Machine-learning estimates, not calculations

a hexagonal close-packed Lu(10-10)/MAX-phase Zr2InN(0001) stack was studied in estimated r²SCAN+rVV10, where its work of separation equals 3.02 J/m2.
an orthorhombic Bi2SiO5(110)/cubic CaS(100) stack was studied in estimated r²SCAN+rVV10, where its work of separation equals 0.87 J/m2.
P4/mbm Mo3B2(201) on Pm-3m LuPd(110) was studied in estimated r²SCAN+rVV10, where its work of separation equals 3.45 J/m2.
a cubic CoSi2(111)/anti-ThCr2Si2-type Gd2BiO2(001) stack was studied in estimated r²SCAN+rVV10, where its work of separation equals 2.38 J/m2.
a perovskite KTaO3(110)/hexagonal ZnO(11-20) stack was studied in estimated r²SCAN+rVV10, where its work of separation equals 1.18 J/m2.
Within estimated r²SCAN+rVV10, a monoclinic LaTaO4(100)/hexagonal WS2(0001) stack is found to have a work of separation of 0.46 J/m2.
a body-centered cubic Mo(110)/cubic RbI(100) stack was studied in estimated r²SCAN+rVV10 (remark: this method failed a lab check: work of separation), where its work of separation equals 0.49 J/m2.
P42/mnm IrO2(100) on Cmcm CrB(010) was studied in estimated r²SCAN+rVV10, where its work of separation equals 4.25 J/m2.